Estimates for ideal, clean interfaces

[ML-predicted r2SCAN+rVV10] Ni₃Sn₄(001) covered by Ni₂B(110): W_sep = 3.16 J/m2
[ML-predicted r2SCAN+rVV10] CdO(100) covered by TaS₃(10-2) (remark: this method failed a lab check: work of separation): W_sep = 0.38 J/m2